Learned estimates of DFT results (not calculations).

Formula, Space group, Functional, Predicted onset above band gap [eV]
orthorhombic Tl₂PtBrCl₃, Amm2, ML-r2SCAN+rVV10 shifted to the HSE06 gap, 1.442